Rough figures, taken from calculations and perturbed at random.

Property: Ev(CaTe) - Ev(ZrO₂); system: CaTe(100) on t-ZrO₂(001); approximate r2SCAN+rVV10 with HSE06 band edges value: about 3.51 eV.
Next is Mg₄Ta₂O₉(0001) on tetragonal GeO₂(101), where approximate r2SCAN+rVV10 with HSE06 band edges puts the Ev(Mg₄Ta₂O₉) - Ev(GeO₂) at 2.4 eV.
When GeSb₂Te₄(0001) on RuGa₂(010) is treated with approximate r2SCAN+rVV10 with HSE06 band edges, the Ev(GeSb₂Te₄) - Ev(RuGa₂) is -0.8 eV.
For FeSi(100) on YInO₃(101̄0), we find the approximate r2SCAN+rVV10 with HSE06 band edges Ev(FeSi) - Ev(YInO₃) to be 3.0 eV.
The Ev(BaSnO₃) - Ev(CaPtO₃) that approximate r2SCAN+rVV10 with HSE06 band edges assigns to BaSnO₃(110) on CaPtO₃(110) is about -1.72 eV.
Estimated Ev(Sr₄P₂O) - Ev(GeO₂) for I4/mmm Sr4P2O(001) on P3121 GeO2(10-11) (approximate r2SCAN+rVV10 with HSE06 band edges): about 4.22 eV.
The table lists the approximate r2SCAN+rVV10 with HSE06 band edges Ev(BaTiO₃) - Ev(Sr₂PdO₃) for orthorhombic perovskite BaTiO₃(010) on Sr₂PdO₃(001) as about -1.73 eV.
